Surrogate-model predictions

Compound & Functional & Remark & Work of separation [J/m²] \\
\hline
SiTe$_2$(01-11) on a PtGe(011) substrate & estimated r2SCAN+rVV10 & - & 0.89 \\
HfB$_2$(10-11) on a NaI(100) substrate & estimated r2SCAN+rVV10 & this method failed a lab check: work of separation & 0.81 \\
P4/nmm CaHCl(001) on Pnma Sb2S3(100) & estimated r2SCAN+rVV10 & - & 0.22 \\
PtTe(0001) on a BaCu$_2$S$_2$(101) substrate & estimated r2SCAN+rVV10 & this method failed a lab check: work of separation & 0.64 \\
NdHg(111) on a W$_2$C(010) substrate & estimated r2SCAN+rVV10 & - & 3.5 \\
CaF$_2$(110) on a PdF$_4$(110) substrate & estimated r2SCAN+rVV10 & - & 0.62 \\
NdB$_6$(111) on a NaBr(100) substrate & estimated r2SCAN+rVV10 & this method failed a lab check: work of separation & 0.36 \\
YCu$_5$(10-10) on a NaCl(100) substrate & estimated r2SCAN+rVV10 & this method failed a lab check: work of separation & 0.55 \\